These calculated values have been blurred a little, so none is exact.

With the approximate r²SCAN functional, the site-energy difference ΔE (Al₀.₂₅Ga₀.₇₅N interior − GaN interior) for Be in place of Al or Ga at the interface of Al0.25Ga0.75N on GaN(0001) (2.85×10¹⁴ per cm²) works out to about 0.09 eV.
The site-energy difference ΔE (In₀.₅Al₀.₅As interior − InP interior) that approximate r²SCAN assigns to Zn in place of Al or In at the interface of In0.5Al0.5As on InP(001) (1.43×10¹⁴ per cm²) is about -0.04 eV.
When Si substituting for Al or Ga at the Al₀.₅Ga₀.₅As/GaAs(001) interface (1.56×10¹⁴ cm⁻²) is treated with approximate HSE, the site-energy difference ΔE (Al₀.₅Ga₀.₅As interior − GaAs interior) is about -0.02 eV.
For beryllium substituted for germanium or silicon at the interface of Ge grown on Si(110) (1.59×10¹⁴ cm⁻²), the transfer energy from bulk Si to bulk Ge expected from approximate HSE is about -1.4 eV.
Using approximate r²SCAN, we find that the site-energy difference ΔE (In₀.₅Ga₀.₅P interior − GaAs interior) for O substituting for As or P at the In₀.₅Ga₀.₅P/GaAs(001) interface (1.56×10¹⁴ cm⁻²) is -0.62 eV.
Using approximate HSE, we find that the site-energy difference ΔE (In₀.₅Al₀.₅P interior − In₀.₅Ga₀.₅P interior) for the copper interstitial at the interface between In₀.₅Al₀.₅P and the In₀.₅Ga₀.₅P(001) substrate (1.55×10¹⁴ cm⁻²) is about -0.07 eV.
Using approximate r²SCAN, we find that the site-energy difference ΔE (In₀.₅Al₀.₅P interior − In₀.₅Ga₀.₅P interior) for Fe replacing Al, Ga or In at the interface of In₀.₅Al₀.₅P grown on (001) In₀.₅Ga₀.₅P (1.55×10¹⁴ cm⁻²) is about 0.00 eV.
